Estimated by a model fitted to DFT

ML-r2SCAN+rVV10 gives KO(110) deposited on hexagonal BN(0001) an ideal work of separation (W_sep) of 0.28 J/m2.
ML-r2SCAN+rVV10 predicts that CrO2(100) deposited on OsAl2(001) (remark: this method failed a lab check: work of separation) has an ideal work of separation (W_sep) of 2.91 J/m2.
ML-r2SCAN+rVV10 gives KTaO3(110) deposited on ScAlN2(010) [wurtzite (10-10)] an ideal work of separation (W_sep) of 1.52 J/m2.
ML-r2SCAN+rVV10 gives CdAs2(100) deposited on CaGa2As2(10-14) an ideal work of separation (W_sep) of 0.81 J/m2.
ML-r2SCAN+rVV10 predicts that TaN(11-20) [P-6m2] deposited on BiFeO3(11-20) (remark: this method failed a lab check: work of separation) has an ideal work of separation (W_sep) of 3.12 J/m2.
ML-r2SCAN+rVV10 gives ScNiBi(110) deposited on K3Sb(10-10) an ideal work of separation (W_sep) of 0.63 J/m2.
ML-r2SCAN+rVV10 predicts that P63/mmc Cd(0001) on P-31c Ti6O(0001) has an ideal work of separation (W_sep) of 2.79 J/m2.
ML-r2SCAN+rVV10 gives Ag(111) on SrMoO4(112) (scheelite structure) (remark: this method failed a lab check: a work of adhesion's change between two substrates) a separation work of 0.59 J/m2.